Machine-learning estimates, not calculations

crystal; space group; system; theory; result
tetragonal SrTiO3; I4/mcm; nearest-neighbour configuration of Na substituting for Sr and one K atom in an interstitial position; ML-estimated HSE06; complex binding energy with E_F at mid-gap 0.18 eV
4H-SiC; P63mc; O occupying one C site directly beside a single Bi atom replacing Si; ML-predicted HSE06; binding energy when E_F lies at mid-gap 1.06 eV
cubic GaP; -; complex formed by a Co interstitial and a vanadium interstitial; surrogate hybrid DFT (HSE06); binding energy (positive if they attract) (Co_i(+1) + vanadium_i(0) → Co_i–vanadium_i(+1)) 0.58 eV
B3 AlAs; -; S replacing an As atom beside C substituting for Al; surrogate HSE06; binding energy in the neutral charge state 1.73 eV
bixbyite In2O3; Ia-3; 1NN complex of one Li atom in place of a host In atom with substitutional Na on the In site; ML-estimated HSE06; binding energy (positive if they attract) (Li_In(0) + Na_In(-1) → Li_In–Na_In(-1)) 1.46 eV
monoclinic ZrO2; P21/c; Lu-on-Zr substitution with Sn substituting for Zr as its nearest neighbour; ML-HSE06; binding energy of the neutral pair 0.23 eV
α-Al2O3; R-3c; interstitial K next to interstitial N; ML-estimated HSE06; Fermi-level-dependent binding energy at mid-gap 0.95 eV
monoclinic HfO2; -; nearest-neighbor pair of a K atom at an interstitial site and a Mn_Hf substitution; ML-estimated HSE06; binding energy (positive if they attract) (Mn_Hf(-2) + K_i(+1) → Mn_Hf–K_i(-1)) 1.14 eV
rock-salt MgO; -; complex of Ag on the Mg sublattice and La occupying one Mg site at nearest-neighbour separation; ML-HSE06; stabilization energy of the pair in Ag_Mg(-1) + La_Mg(+1) → Ag_Mg–La_Mg(0) 0.52 eV
InGaZnO4; P2/m; nearest-neighbor pair of a cobalt atom at an interstitial site and magnesium substituting for indium, an ordered alloy; ML-HSE06; binding energy (positive if they attract) (Mg_In(-1) + Co_i(+1) → Mg_In–Co_i(0)) 0.59 eV
β-Ga2O3; -; extra, interstitial C atom next to interstitial H; ML-predicted HSE06; binding energy of the +2 complex -0.19 eV
α-BeO; -; In-on-Be substitution and Hf substituting for Be on neighbouring sites; ML-HSE06; binding energy (positive if they attract) (Hf_Be(+2) + In_Be(+1) → Hf_Be–In_Be(+3)) -1.4 eV